Predictions of a model fitted to DFT for materials that may not exist (not first-principles results).

C16H19FO in #4; ML-DFT-HSE06; estimated E_gap: 4.74 eV
Ag3TlF6 in #14; ML-DFT-HSE06; estimated E_gap: 1.90 eV
Ga2BiAs in P21/m; ML-DFT-HSE06; estimated E_gap: 0.00 eV
Sr2Th4SnGeS12 in #15; ML-DFT-HSE06; estimated E_gap: 2.19 eV
CuN2O2F4 in #12; ML-DFT-HSE06; estimated E_gap: 2.90 eV
Ba2SbP2H3 in #107; ML-DFT-HSE06; estimated E_gap: 1.12 eV
BaCaNiF6 in #163; ML-DFT-HSE06; estimated E_gap: 6.62 eV
KRbCr2Br6 in #11; ML-DFT-HSE06; estimated E_gap: 2.69 eV
Rh2SeF3 in #6; ML-DFT-HSE06; estimated E_gap: 0.19 eV
Bi2Ge4O11 in C2/c; ML-DFT-HSE06; estimated E_gap: 4.92 eV
SrLaAgZn in #99; ML-DFT-HSE06; estimated E_gap: 0.00 eV
TbBiF6 in #150; ML-DFT-HSE06 (remark: 4f levels left out); estimated E_gap: 6.74 eV
YTaPd2Sn2 in #31; ML-DFT-HSE06; estimated E_gap: 0.53 eV
NaLiTiPbO4 in Imma; ML-DFT-HSE06; estimated E_gap: 2.84 eV
mozartite CaMnSiO4(OH); ML-DFT-HSE06; estimated E_gap: 2.78 eV
YGa3Bi2F18 in R-3; ML-DFT-HSE06; estimated E_gap: 6.89 eV
Y2SeS in #166; ML-DFT-HSE06; estimated E_gap: 0.00 eV
Ca5Ge2N6 in #51; ML-DFT-HSE06; estimated E_gap: 2.61 eV
NaScZr2S6 in #148; ML-DFT-HSE06; estimated E_gap: 2.44 eV
K2HfGeO5 in #14; ML-DFT-HSE06; estimated E_gap: 5.43 eV
In8As7PSe32 in #81; ML-DFT-HSE06; estimated E_gap: 1.90 eV
Lu2Ti2O5S2 in #14; ML-DFT-HSE06; estimated E_gap: 2.16 eV
Sr9Zr6Ge4Se23S2 in Ima2; ML-GW (G0W0 from r²SCAN); estimated E_gap: 1.38 eV
SrNb2O5 in #123; ML-DFT-HSE06; estimated E_gap: 0.00 eV
K8BaSn2O9 in #2; ML-DFT-HSE06; estimated E_gap: 3.61 eV
Ca2BeB2C3 in #38; ML-DFT-HSE06; estimated E_gap: 0.43 eV
Sr3In2Sn2 in #71; ML-DFT-HSE06; estimated E_gap: 0.00 eV
LaMn6TlPo18Te5 in #12; ML-DFT-HSE06; estimated E_gap: 0.00 eV
Hf2SbN2 in #12; ML-HSEsol; estimated E_gap: 0.00 eV
IrAsS4 in #12; ML-DFT-HSE06; estimated E_gap: 1.09 eV
LiC2N3 in #14; an ML model of an optimally tuned hybrid; estimated E_gap: 5.87 eV
C10H18N2O7 in Pc; ML-DD-r²SCANH with spin-orbit coupling; estimated E_gap: 8.76 eV